ML-r²SCAN predicts that Pd3PtZr4 (Pm, no. 6) has a colour CIELAB (L*) of 76.

ML-r²SCAN predicts that ScAu2Si (P4/mmm) has a colour CIELAB (L*) of 80.

ML-r²SCAN predicts that Pd3Zn (I4/mmm, no. 139) has a colour CIELAB (L*) of 83.

ML-r²SCAN gives Al2AuRu (P4/mmm, no. 123) a colour CIELAB (L*) of 74.